Surrogate-model predictions

| Crystal | Space group | Case | Functional | Result |
|---|---|---|---|---|
| monoclinic Hf1 O4 Zr1 | Pc | yttrium-copper pair (Y_Hf–Cu_Zr), long-range-ordered alloy | estimated HSE | binding energy (positive if they attract) (between neutral defects) 1.02 eV |
| rhombohedral LaAlO3 | - | silicon-gallium pair (Si_Al–Ga_O) | ML-estimated HSE | binding energy (positive if they attract) (Ga_O(+5) + Si_Al(+1) → Ga_O–Si_Al(+6)) -0.54 eV |
| o-HfO2 | Pca21 | nickel-cadmium pair (Ni_i–Cd_Hf) | estimated HSE | binding energy (positive if they attract) (Fermi level at the host's own trapped hole's level) 0.65 eV |
| ceria (CeO2) | Fm-3m | Si on Ce's site next to Zn on Ce's site | ML-estimated HSE | binding energy (positive if they attract) (Si_Ce(+1) + Zn_Ce(+2) → Si_Ce–Zn_Ce(+3)) 0.6 eV |
| BN | F-43m | C on B's site next to Mg on B's site | ML-predicted HSE | binding energy (positive if they attract) (C_B(-1) + Mg_B(-1) → C_B–Mg_B(-2)) 0.34 eV |
| beta-Ga2O3 | C2/m | iron-niobium pair (Fe_i–Nb_Ga) | ML-predicted HSE | binding energy (positive if they attract) (Nb_Ga(+2) + Fe_i(+2) → Nb_Ga–Fe_i(+4)) -1.3 eV |
| zircon-type ZrSiO4 | - | tungsten-gallium pair (W_Si–Ga_Zr) | estimated HSE | binding energy (positive if they attract) (Ga_Zr(-1) + W_Si(-1) → Ga_Zr–W_Si(-2)) 0.34 eV |
| tetragonal rutile SnO2 | - | nickel-gallium pair (Ni_i–Ga_Sn) | surrogate HSE | binding energy (positive if they attract) (Ga_Sn(-1) + Ni_i(+2) → Ga_Sn–Ni_i(+1)) 1.47 eV |
| rutile TiO2 | P42/mnm | vacancy-chlorine pair (V_O–Cl_O) | ML-estimated HSE | binding energy (positive if they attract) (Cl_O(+3) + v_O(+2) → Cl_O–v_O(+5)) 0.22 eV |
| CuAu-I ordered InGaAs2 | P-4m2 | tin-boron pair (Sn_Ga–B_Ga), long-range-ordered alloy | ML-estimated HSE | binding energy (positive if they attract) (B_Ga(0) + Sn_Ga(+1) → B_Ga–Sn_Ga(+1)) 0.02 eV |
| zinc-blende SiGe | - | nitrogen-arsenic pair (N_i–As_Si), long-range-ordered alloy | surrogate HSE | binding energy (positive if they attract) (Fermi level at the conduction band's bottom) 0.54 eV |
| hexagonal La2O3 | P-3m1 | In on La's site next to interstitial N | surrogate HSE | binding energy (positive if they attract) (between neutral defects) 0.41 eV |
| monoclinic Ga1 In1 O4 Zn1 | P2/m | yttrium-tellurium pair (Y_Ga–Te_O), long-range-ordered alloy | estimated HSE | binding energy (positive if they attract) (Te_O(0) + Y_Ga(0) → Te_O–Y_Ga(0)) 0.17 eV |
| Ga1 N1 | - | hydrogen-barium pair (H_i–Ba_Ga) | ML-predicted HSE | binding energy (positive if they attract) (Fermi level at the valence band's top) 0.55 eV |
| O1 Zn1 | - | vacancy-phosphorus pair (V_Zn–P_O) | ML-estimated HSE | binding energy (positive if they attract) (between neutral defects) 3.52 eV |
| diamond-cubic Ge | Fd-3m | interstitial Li next to interstitial O | estimated HSE | binding energy (positive if they attract) (Li_i(+1) + O_i(0) → Li_i–O_i(+1)) 0.38 eV |
| zinc-blende GaP | F-43m | Sn on Ga's site next to a vacancy of Ga | ML-estimated HSE | binding energy (positive if they attract) (Fermi level at mid-gap) 1.11 eV |
| Si | - | iron-nitrogen pair (Fe_i–N_Si) | surrogate HSE | binding energy (positive if they attract) (N_Si(-1) + Fe_i(0) → N_Si–Fe_i(-1)) 1.14 eV |
| In1 P1 | - | carbon-magnesium pair (C_i–Mg_In) | ML-predicted HSE | binding energy (positive if they attract) (between neutral defects) 1.46 eV |
| 2H-MoS2 | P63/mmc | N on S's site next to a vacancy of Mo | ML-estimated HSE | binding energy (positive if they attract) (N_S(0) + v_Mo(0) → N_S–v_Mo(0)) 0.45 eV |
| 4H-SiC | - | phosphorus-fluorine pair (P_Si–F_Si) | estimated HSE | binding energy (positive if they attract) (F_Si(-1) + P_Si(+1) → F_Si–P_Si(0)) 1.24 eV |
| monoclinic ZrO2 | - | silver-silver pair (Ag_Zr–Ag_Zr) | ML-predicted HSE | binding energy (positive if they attract) (Ag_Zr(-2) + Ag_Zr(-1) → Ag_Zr–Ag_Zr(-3)) 0.66 eV |
| As1 Ga1 | - | magnesium-magnesium pair (Mg_Ga–Mg_Ga) | ML-estimated HSE | binding energy (positive if they attract) (Fermi level at the valence band's top) -0.05 eV |
| 2H-WS2 | - | zirconium-zirconium pair (Zr_W–Zr_W) | ML-HSE | binding energy (positive if they attract) (Zr_W(-1) + Zr_W(0) → Zr_W–Zr_W(-1)) 0.34 eV |